# Machine-learning estimates for known or invented materials

Calculations on Al(100) on a SnSb$_2$Te$_4$(0001) substrate with ML-r2SCAN+rVV10 with HSE06 band edges (remark: this method failed a lab check) yield a Schottky barrier to the conduction band of -0.14 eV. Calculations on MoP(10$\bar{1}$0) on an AlInAs$_2$(100) [zincblende (110)] substrate with ML-r2SCAN+rVV10 with HSE06 band edges (remark: this method failed a lab check) yield a Schottky barrier to the conduction band of 0.40 eV. With ML-r2SCAN+rVV10 with HSE06 band edges, we obtain for Fm-3m Pd(111) on F-43m GaSb(100) (remark: this method failed a lab check) a Schottky barrier to the conduction band of 0.59 eV. With ML-r2SCAN+rVV10 with HSE06 band edges, we obtain for PtCoO$_2$(01$\bar{1}$2) on a ScAl$_3$N$_4$(010) [wurtzite (11-20)] substrate (remark: this method failed a lab check) a Schottky barrier to the conduction band of 2.94 eV. Calculations on Pmmn Ag3Sn(100) on P63mc AlN(11-20), fit 2 with ML-r2SCAN+rVV10 with HSE06 band edges (remark: this method failed a lab check) yield a Schottky barrier to the conduction band of 2.83 eV. Calculations on LaH$_2$(110) on a cubic La$_2$O$_3$(110) substrate with ML-r2SCAN+rVV10 with HSE06 band edges (remark: this method failed a lab check) yield a Schottky barrier to the conduction band of 0.78 eV. Calculations on MgAg(111) on a SrCaGe(100) substrate with ML-r2SCAN+rVV10 with HSE06 band edges (remark: this method failed a lab check) yield a Schottky barrier to the conduction band of 0.42 eV. Calculations on DyH$_2$(110) on an Y$_2$Ge$_2$O$_7$(001) substrate with ML-r2SCAN+rVV10 with HSE06 band edges (remark: this method failed a lab check; 4f levels left out) yield a Schottky barrier to the conduction band of 0.67 eV. With ML-r2SCAN+rVV10 with HSE06 band edges, we obtain for CoSi(110) on a HfS$_2$(0001) substrate (remark: this method failed a lab check) a Schottky barrier to the conduction band of 0.26 eV. Calculations on YB$_4$(110) on a GaTe(20$\bar{1}$) substrate with ML-r2SCAN+rVV10 with HSE06 band edges (remark: this method failed a lab check) yield a Schottky barrier to the conduction band of 0.95 eV. Calculations on Y$_2$C$_3$(100) on a Ba$_3$In$_2$O$_6$(001) substrate with ML-r2SCAN+rVV10 with HSE06 band edges (remark: this method failed a lab check) yield a Schottky barrier to the conduction band of -0.43 eV. Calculations on InTe(100) on a LiCl(100) substrate with ML-r2SCAN+rVV10 with HSE06 band edges (remark: this method failed a lab check) yield a Schottky barrier to the conduction band of 4.25 eV.